Surrogate-model predictions

F-43m AlAs(110) on Pnma Ca2SiO4(100)
functional: estimated r2SCAN+rVV10
separation work: 0.7 J/m2

Pt3Ge(101)/GaPO4(0001) interface
functional: estimated r2SCAN+rVV10
remark: this method failed a lab check: work of separation
separation work: 1.6 J/m2

Pnma SrSnO3(001) on Pnma GdScO3(001)
functional: estimated r2SCAN+rVV10
separation work: 3.4 J/m2

Pa(110)/hexagonal La(0001) interface
functional: estimated r2SCAN+rVV10
separation work: 2.4 J/m2

V3B2(201)/Ge3N4(10-10) interface
functional: estimated r2SCAN+rVV10
remark: this method failed a lab check: work of separation
separation work: 3 J/m2

TaN(11-20) (P-62m)/InGaAs2(001) [zincblende (100)] interface
functional: estimated r2SCAN+rVV10
remark: this method failed a lab check: work of separation
separation work: 0.9 J/m2

LaRh2(111)/LaGaO3(110) interface
functional: estimated r2SCAN+rVV10
remark: this method failed a lab check: work of separation
separation work: 2.3 J/m2

Pnma SrIn2O4(001) on Fm-3m SrTe(100)
functional: estimated r2SCAN+rVV10
separation work: 0.8 J/m2

BaBr2(001)/NaScO2(0001) interface
functional: estimated r2SCAN+rVV10
separation work: 0.7 J/m2

Cu(100)/LaN(100) interface
functional: estimated r2SCAN+rVV10
remark: this method failed a lab check: work of separation
separation work: 1.7 J/m2

NdZn(111)/Cr2O3(0001) interface
functional: estimated r2SCAN+rVV10
remark: this method failed a lab check: work of separation
separation work: 3.4 J/m2

Ag(001) on B-ended ReB2(0001) (rhenium diboride structure)
functional: estimated r2SCAN+rVV10
remark: this method has passed no lab check, and failed one on pairs that react
ideal work of separation (W_sep): 1.8 J/m2

Fm-3m DyH2(111) on Pna21 MgSiN2(100)
functional: estimated r2SCAN+rVV10
remark: this method failed a lab check: work of separation
separation work: 1.8 J/m2

YZn(100)/CuInSe2(101) interface
functional: estimated r2SCAN+rVV10
remark: this method failed a lab check: work of separation
separation work: 2.7 J/m2

HoHg(110)/Zr5Te6(11-20) interface
functional: estimated r2SCAN+rVV10
separation work: 1.7 J/m2

I4/mcm W5Si3(110) on P63/mmc Zn(0001)
functional: estimated r2SCAN+rVV10
separation work: 2.8 J/m2

P42/mnm TiO2(100) on Fm-3m CrN(100)
functional: estimated r2SCAN+rVV10
separation work: 1.7 J/m2

ZrS(001)/BiInO3(110) interface
functional: estimated r2SCAN+rVV10
remark: this method failed a lab check: work of separation
separation work: 0.9 J/m2

δ-NbN(100)/ZnIn2Se4(001) interface
functional: estimated r2SCAN+rVV10
remark: this method failed a lab check: work of separation
separation work: 1.1 J/m2

V2C(010)/MoSe2(0001) interface
functional: estimated r2SCAN+rVV10
remark: this method failed a lab check: work of separation
separation work: 1.3 J/m2

P42/mnm GeO2(101) on F-43m BN(111)B
functional: estimated r2SCAN+rVV10
separation work: 2 J/m2

InGaAs2(100) [zincblende (110)]/BaZnF4(010) interface
functional: estimated r2SCAN+rVV10
separation work: 0.6 J/m2

VB(010)/Cu2CdSiS4(010) interface
functional: estimated r2SCAN+rVV10
remark: this method failed a lab check: work of separation
separation work: 2.2 J/m2

RuO2(100)/YNiSb(110) interface
functional: estimated r2SCAN+rVV10
remark: this method failed a lab check: work of separation
separation work: 2.9 J/m2